Estimates for ideal, clean interfaces

{"compound": "Ti(0001)/scheelite-structured LiYF4(101) stack", "method": "surrogate r²SCAN+rVV10", "remark": "this method failed a lab check: a work of adhesion's change between two substrates", "work of separation (WoS) [J/m^2]": 1.01}
{"compound": "Fm-3m Ni(110) on P-3m1 Co2AlSi2(0001)", "method": "surrogate r²SCAN+rVV10", "work of interfacial separation [J/m^2]": 4.79}
{"compound": "C(111) (Fd-3m) on B2O3(01-11) (P3_121)", "method": "surrogate r²SCAN+rVV10", "work of interfacial separation [J/m^2]": 1.02}
{"compound": "NiSi(001) (Pnma) on Nb3Pt(100) (Pm-3n)", "method": "surrogate r²SCAN+rVV10", "work of interfacial separation [J/m^2]": 4.7}
{"compound": "Hf(10-10) (P6_3/mmc) on Ba3P14(010) (P2_1/c)", "method": "surrogate r²SCAN+rVV10", "remark": "this method failed a lab check: work of separation", "work of interfacial separation [J/m^2]": 3.38}
{"compound": "MoO2(10-1) (P2_1/c) on Pd(100) (Fm-3m)", "method": "surrogate r²SCAN+rVV10", "work of interfacial separation [J/m^2]": 1.74}
{"compound": "R-3 Mo3Te4(11-20) on Fm-3m ScSe(100)", "method": "surrogate r²SCAN+rVV10", "work of interfacial separation [J/m^2]": 0.68}
{"compound": "Zr(10-11) (P6_3/mmc) on KBrO3(11-20) (R3m)", "method": "surrogate r²SCAN+rVV10", "remark": "this method failed a lab check: work of separation", "work of interfacial separation [J/m^2]": 8.57}
{"compound": "Ta3B2(110) (P4/mbm) on TiRe(100) (Pm-3m)", "method": "surrogate r²SCAN+rVV10", "work of interfacial separation [J/m^2]": 5.88}
{"compound": "VN(100) (Fm-3m) on KCl(100) (Fm-3m)", "method": "surrogate r²SCAN+rVV10", "remark": "this method failed a lab check: work of separation", "work of interfacial separation [J/m^2]": 0.34}
{"compound": "YPd3(110) (Pm-3m) on Sc3InN(100) (Pm-3m)", "method": "surrogate r²SCAN+rVV10", "work of interfacial separation [J/m^2]": 3.24}
{"compound": "Ru(0001)/rutile-structured SnO2(100) stack", "method": "surrogate r²SCAN+rVV10", "remark": "this method failed a lab check: a work of adhesion's change between two substrates", "work of separation (WoS) [J/m^2]": 2}
{"compound": "Hf3Ge2(110) (P4/mbm) on Al(111) (Fm-3m)", "method": "surrogate r²SCAN+rVV10", "work of interfacial separation [J/m^2]": 2.91}
{"compound": "TiN(100) (Fm-3m) on FePd(001) (P4/mmm)", "method": "surrogate r²SCAN+rVV10", "work of interfacial separation [J/m^2]": 3.76}
{"compound": "Pm-3m SrHg(100) on Ibam SiS2(100)", "method": "surrogate r²SCAN+rVV10", "remark": "this method failed a lab check: work of separation", "work of interfacial separation [J/m^2]": 0.37}
{"compound": "TiC(100) (Fm-3m) on PtCoO2(11-20) (R-3m)", "method": "surrogate r²SCAN+rVV10", "work of interfacial separation [J/m^2]": 2.1}
{"compound": "Pm-3m VRh3(110) on Fm-3m Cu(111)", "method": "surrogate r²SCAN+rVV10", "work of interfacial separation [J/m^2]": 3.57}
{"compound": "SiTe2(01-11) (P-3m1) on BP(110) (F-43m)", "method": "surrogate r²SCAN+rVV10", "remark": "this method failed a lab check: work of separation", "work of interfacial separation [J/m^2]": 0.88}
{"compound": "Ti2AlC(0001) (P6_3/mmc) on LaZn5(10-10) (P6/mmm)", "method": "surrogate r²SCAN+rVV10", "work of interfacial separation [J/m^2]": 3.4}
{"compound": "Pd13Te3(100) (Fd-3m) on Al(100) (Fm-3m)", "method": "surrogate r²SCAN+rVV10", "work of interfacial separation [J/m^2]": 4.03}
{"compound": "CaHBr(001) (P4/nmm) on SnS2(0001) (P-3m1)", "method": "surrogate r²SCAN+rVV10", "work of interfacial separation [J/m^2]": 0.2}
{"compound": "LaAlO3(10-14) (R-3c) on BeSe(110) (F-43m)", "method": "surrogate r²SCAN+rVV10", "work of interfacial separation [J/m^2]": 1.88}
{"compound": "ScPd3(111) (Pm-3m) on Ti(10-11) (P6_3/mmc)", "method": "surrogate r²SCAN+rVV10", "work of interfacial separation [J/m^2]": 4.01}
{"compound": "Cmcm FeAl6(001) on Cmc21 K2S3(110)", "method": "surrogate r²SCAN+rVV10", "remark": "this method failed a lab check: work of separation", "work of interfacial separation [J/m^2]": 1.27}
{"compound": "PrHg(110) (Pm-3m) on RhSi(110) (P2_13)", "method": "surrogate r²SCAN+rVV10", "work of interfacial separation [J/m^2]": 2.53}
{"compound": "NbIr3(111) (Pm-3m) on Cu(111) (Fm-3m)", "method": "surrogate r²SCAN+rVV10", "work of interfacial separation [J/m^2]": 4.01}
{"compound": "RhF3(01-12) (R-3c) on HfO2(010) (Pbca)", "method": "surrogate r²SCAN+rVV10", "work of interfacial separation [J/m^2]": 2.41}
{"compound": "Y(0001)/W5Si3-structured Mo5Si3(101) stack", "method": "surrogate r²SCAN+rVV10", "remark": "this method has passed no lab check, and failed one on pairs that react", "work of separation (WoS) [J/m^2]": 3.55}
{"compound": "Li2ZrF6(10-10) (P-31m) on AlAsO4(10-12) (P3_121)", "method": "surrogate r²SCAN+rVV10", "work of interfacial separation [J/m^2]": 0.63}
{"compound": "Na(110)/fluorite-structured PbF2(111) stack", "method": "surrogate r²SCAN+rVV10", "remark": "this method failed a lab check: a work of adhesion's change between two substrates", "work of separation (WoS) [J/m^2]": 0.92}
{"compound": "Au(110) (Fm-3m) on BaWO4(001) (I4_1/a)", "method": "surrogate r²SCAN+rVV10", "remark": "this method failed a lab check: work of separation", "work of interfacial separation [J/m^2]": 0.61}
{"compound": "HfGeO4(001) (I4_1/a) on GaAs(100) (F-43m)", "method": "surrogate r²SCAN+rVV10", "work of interfacial separation [J/m^2]": 0.71}